Surrogate-model predictions

formula & method & remark & work of separation [J/m²] \\
\hline
tetragonal Cu2HgGeS4(001)/cubic Cu3TaSe4(110) junction & ML-predicted r²SCAN+rVV10 & - & 0.55 \\
hexagonal WC(10-10)/tetragonal AlInAs2(112) [zincblende (110)] junction & ML-predicted r²SCAN+rVV10 & this method failed a lab check: work of separation & 1.72 \\
MAX-phase V2GaC(10-10)/tetragonal SrNb4O6(001) junction & ML-predicted r²SCAN+rVV10 & - & 0.78 \\
double perovskite Ca3WO6(010)/orthorhombic LaGaO3(100) junction & ML-predicted r²SCAN+rVV10 & - & 2.67 \\
tetragonal Rb2HgO2(101)/tetragonal La2O2Te(102) junction & ML-predicted r²SCAN+rVV10 & - & 0.8 \\
P-3m1 Pr2O2S(0001) on Pnma BaH2(001) & ML-predicted r²SCAN+rVV10 & - & 0.88 \\
R-3c LaAlO3(10-14) on R3c BiFeO3(11-20) & ML-predicted r²SCAN+rVV10 & - & 3.2 \\
rhombohedral CaSnF6(11-20)/trigonal Tm2O2S(01-11) junction & ML-predicted r²SCAN+rVV10 & - & 0.74 \\
bcc Nb(110)/cubic InSb(110) junction & ML-predicted r²SCAN+rVV10 & this method failed a lab check: work of separation & 2.24 \\
V(110)/GaN(10−10) interface & ML-predicted r²SCAN+rVV10 & this method failed its lab check & 3.35 \\
Mo(110)/Si-terminated W5Si3(110) interface & ML-predicted r²SCAN+rVV10 & this method has passed no lab check, and failed one on pairs that react & 3.96 \\
tetragonal Cr5B3(112)/L10 NbIr(110) junction & ML-predicted r²SCAN+rVV10 & - & 5.35 \\
β-In2S3(001)/cubic PrN(100) junction & ML-predicted r²SCAN+rVV10 & - & 0.96 \\
bcc V(110)/hexagonal Nb2GaC(10-10) junction & ML-predicted r²SCAN+rVV10 & - & 3.31 \\
Pnma Cr3C2(001) on Pmmn Cu3Sn(001) & ML-predicted r²SCAN+rVV10 & - & 3.05 \\
I4/mcm Mo5Si3(101) on Fdd2 PtF4(100) & ML-predicted r²SCAN+rVV10 & this method failed a lab check: work of separation & 2.77 \\
cubic SrPd2(100)/CsCl-type NdCd(100) junction & ML-predicted r²SCAN+rVV10 & - & 3.12 \\
tetragonal CuAl2(101)/hexagonal Ta2GaC(0001) junction & ML-predicted r²SCAN+rVV10 & - & 3.89 \\
Im-3m Nb(110) on P-43m Cu3VS4(110) & ML-predicted r²SCAN+rVV10 & this method failed a lab check: work of separation & 2.57 \\
B2 TiRe(100)/cubic SrPd2(100) junction & ML-predicted r²SCAN+rVV10 & - & 3.21 \\
Pm-3m YbIn(110) on P63/mmc Mg(10-10) & ML-predicted r²SCAN+rVV10 & - & 1.61 \\
cubic YPd3(111)/bcc Li(111) junction & ML-predicted r²SCAN+rVV10 & - & 1.97 \\
hexagonal Mn5Ge3(10-10)/hexagonal Ru(0001) junction & ML-predicted r²SCAN+rVV10 & - & 3.76 \\
I41md NbP(101) on Pnma Sr2Sn(001) & ML-predicted r²SCAN+rVV10 & this method failed a lab check: work of separation & 1.73 \\